compound; method; mass density [g cm⁻³]
non-crystalline Sr0.43La0.32Si0.25O0.7N0.47; an ML model of a learned potential; 4.70